Estimates, from a fitted model

For each compound: ML-estimated band gap [eV]; ML-estimated linear thermal expansion coefficient [10⁻⁶/K]; ML-estimated bulk modulus [GPa]
CsZr0.4W1.6O6 (cesium zirconium tungsten oxide): 3.52 12 67
NaBi3Se5 (sodium bismuth selenide): 0.41 19 41.0
Eu2P0.9N0.1I: 1.21 20 33.2
PFeH2O5 (#2): 2.68 11 64
ZnSc2Te4 (zinc scandium telluride): 0.59 13 43.3
PbC4Ge6: 0.93 5.3 126
SmLiSe2O8 (#13): 4.74 15 74
Bi2Te0.06Se2.94: 0.39 15 40.3
O0.01Ga1.99Ru (Fddd): 0.34 12 177
EuRbPS4: 2.29 21 22.5
Ga1.42Fe0.58O3 (gallium iron oxide): 2.71 9 206
KBiTe2 (potassium bismuth telluride): 0.58 23 28.4
Ga0.01As1.99Pt: 0.56 7.7 214
MgCeCuS3 (magnesium cerium copper sulfide) (#62): 1.84 13 66
SbOsSe0.98O0.02: 0.68 7.9 135
Na15In2IO14: 2.97 25 55